Calculated results with some random noise added

approximate HSE06 run on α-Al2O3, nearest-neighbor pair of substitutional Ti on the Al sublattice and a C_Al substitution (remark: C_Al–Ti_Al(-3) has rearranged away from the named sites; the host may rearrange around C_Al(-3)) finished: binding energy (positive if they attract) (C_Al(-3) + Ti_Al(0) → C_Al–Ti_Al(-3)) = 1.63 eV
approximate r2SCAN run on silicon, Te_Si + V_Si complex with charge 0, unpaired electrons: 2 (remark: If the spin changes on the way, to 0 unpaired electrons, the barrier in r2SCAN could be as low as 1.95 eV; If the spin changes on the way, to 0 unpaired electrons, the barrier in HSE06 could be as low as 1.97 eV) finished: migration enthalpy (in all three dimensions) = 1.81 eV
approximate HSE06 run on SiC (F-43m), interstitial Hf atom in the +4 charge state, 3C finished: activation energy for migration (in all three dimensions) = 2.6 eV
approximate HSE06 run on alpha-quartz SiO2 (P3221), sulfur in place of one oxygen atom next to a sodium atom at an interstitial site finished: binding energy at E_F = mid-gap = -2.98 eV